MoMgLiF6 in P-31c | ML-r²SCAN+U | valence-band hole effective mass: 20.8 m_e
Al0.9Tb0.1O1.5/1L WSe2 heterojunction | ML-r²SCAN with hybrid band edges (remark: a learned potential made the glass; this method failed a lab check; 4f levels left out) | conduction band offset (Al0.9Tb0.1O1.5 relative to WSe2): 1.52 eV
HfS3 (001) [P21/m] on NdSF (001) [P4/nmm] | ML-r²SCAN+rVV10 with HSE06 band edges (remark: 4f levels left out) | valence band offset Ev(HfS3) − Ev(NdSF): 0.18 eV
Au8Pt4Ca in I4/mmm | ML-DFT (r2SCAN) | predicted bandgap: 0.00 eV
Mg16Cr4Ga in P-31m | ML-DFT (r2SCAN) | formation enthalpy: 0.09 eV/atom
AlZn2CuS4 in I-42m, (101) surface plane, from the bulk band edges | ML-hybrid DFT (HSE06) | E_vac − E_VBM: 6.34 eV
Ga6Si4Bi25Rh15 in I4mm | ML-r²SCAN+rVV10 | formation enthalpy: -0.23 eV/atom
MoOS in P-3m1, sulfur vacancy (V_S) | ML-DD-RSH-CAM (remark: further charges may be stable) | (0/1−) charge transition level above the VBM: 1.06 eV
amorphous Y68Sb32 oxide | ML-DFT (r2SCAN) (remark: a learned potential made the glass) | ΔE_form: -3.00 eV/atom
Rh6Ir9In4Eu in Pmma | ML-DFT (r2SCAN) | formation enthalpy: -0.24 eV/atom
InCd2NaTe4 in I-42m | ML-DFT (r2SCAN) | isotopically pure average lattice thermal conductivity at 300 K (r2SCAN, BTE): 1.55 W/(m K)
ScMgCo2Pd in Imm2 | ML-DFT (r2SCAN) | bulk modulus: 113 GPa